Surrogate-model predictions

ML-HSE06 gives C on the Hf site adjacent to I on the O site in polar orthorhombic HfO2 (#29) (remark: shallow levels aren't counted) a charge-state transition level (5+/3+) under the CBM of 5.27 eV.
ML-HSE06 predicts that an interstitial Cr atom adjacent to an interstitial Li atom in 4H-SiC (remark: shallow levels aren't counted) has a charge-state transition level (2+/+) under the CBM of 1.46 eV.